Output of a DFT surrogate for known or invented materials:

Ru [P63/mmc], dilute Sc solute; ML-r2SCAN; solution enthalpy referenced to the pure solute element -0.1 eV
ML ZrNCl/Ta(100) interface; ML-r²SCAN+rVV10 with HSE06 band edges (remark: this method failed a lab check); n-SBH -0.2 eV
monoclinic C3HAg2N3O3 [No. 15]; ML-HSE06; estimated bandgap 3.6 eV
V2C24O41 [P222]; ML-HSE06; estimated bandgap 2.8 eV
GaAs–AlxGa1−xP (x = 0.125) heterointerface, pseudomorphic on GaAs(001); ML-HSE06 + SOC (remark: this method failed a lab check); hole barrier from GaAs into Al0.125Ga0.875P 0.4 eV
rhombohedral PbTeO3 [No. 148]; ML-HSE06+D3; estimated bandgap 3.6 eV
Ru7B3(11-20) on Ag2BaSnSe4(010); ML-r²SCAN+rVV10 with HSE06 band edges (remark: this method failed a lab check); n-SBH 0.9 eV
orthorhombic RbInSiO4 [No. 33]; ML-HSE06; ε_inf 2.6
tetragonal Pa10Te19(001) surface [No. 86]; ML-RPBE; RPBE E_ad(OH) -1.0 eV
orthorhombic ScHf2Ir2PtBiSb2 [No. 44]; ML-r2SCAN; bulk modulus 146 GPa
tetragonal RbKGeBr4 [No. 107]; ML-r²SCAN+rVV10; estimated bandgap 1.2 eV
ML WSe2/Zn(0001) interface; ML-r²SCAN+rVV10 with HSE06 band edges (remark: this method failed a lab check); n-SBH 0.7 eV
Pd12Cu6Cs [R-3], (0001) surface; ML-RPBE; hydrogen adsorption energy calculated with the RPBE functional -0.4 eV
CaLaAgTeSe2 [Cmcm]; ML-HSE06; estimated bandgap 1.8 eV
Sb2S3(100)/AlInN2(100) [wurtzite (11-20)] stack; ML-r²SCAN+rVV10 (remark: this method failed a lab check); work of separation 1.0 J m-2
monoclinic K3LiSiO4 [No. 14], temperature: 300; ML-r2SCAN; direction-averaged phonon thermal conductivity of the isotopically pure crystal at 300 K from the Boltzmann transport equation with r2SCAN 1.0 W/(m·K)
Tl(0001)/TiO2-ended BaTiO3(001); ML-r²SCAN+rVV10 with HSE06 band edges; n-SBH 0.0 eV
tetragonal Y2ZnSi2 [No. 127]; ML-r2SCAN; ΔE_f -0.7 eV atom⁻¹
orthorhombic AgPdNbO4 [No. 43]; ML-r²SCAN+U; ΔE_f -1.6 eV atom⁻¹
Zr in Al at 500 K; ML-r2SCAN; grain-boundary segregation free energy ΔG_seg -0.5 eV
triclinic La3(BO3)S3 [No. 1]; ML-r2SCAN; ε_inf 5.3
a-As0.38Sb0.14Se0.48; an ML model of a learned potential; density 4.6 g/cc
monoclinic Ba3In2(PO4)4(010) surface [No. 14]; ML-r2SCAN; ionization energy 6.2 eV
β-AlxIn1−xGaO3 (x = 0.5)–β-Al1.25In0.5Ga0.25O3 heterointerface, pseudomorphic on β-In0.25Ga1.75O3(010); an ML model of a dielectric-dependent hybrid + SOC (remark: this method failed a lab check); hole barrier from β-Al0.5In0.5GaO3 into β-Al1.25In0.5Ga0.25O3 0.3 eV
Y9MgFe3Si3 [Immm]; ML-r2SCAN; ΔE_f -0.3 eV atom⁻¹
YxBi1−xScO3 (x = 0.5)–AgTaO3 heterointerface, pseudomorphic on SrTiO3(001); an ML model of a dielectric-dependent hybrid + SOC (remark: this method failed a lab check); electron barrier from Y0.5Bi0.5ScO3 into AgTaO3 -1.3 eV
MnF2(110) covered by Bi2GeTe4(0001); ML-r²SCAN+rVV10 with HSE06 band edges; hole barrier from Bi2GeTe4 into MnF2 1.9 eV
rhombohedral Nb3Sb(VO4)6 [No. 146]; ML-r2SCAN (remark: without LO-TO splitting); maximum zone-center phonon frequency (no LO-TO splitting) 1042 cm⁻¹
cubic Ag3TaS4 [No. 215], Ag self-interstitial (Ag(i)); ML-DD-RSH-CAM (remark: further charges may be stable); (0/+) thermodynamic transition level above the valence band edge 2.8 eV
CuPd(110)/La-ended La2SiO5(010); ML-r²SCAN+rVV10 with HSE06 band edges; n-SBH 2.9 eV
orthorhombic Fe8Si(110) surface [No. 71]; ML-r2SCAN; surface energy γ 2.5 J m-2
a-Mg0.89Ti0.11O1.11; ML-r2SCAN (remark: a learned potential made the glass); low-frequency dielectric constant 12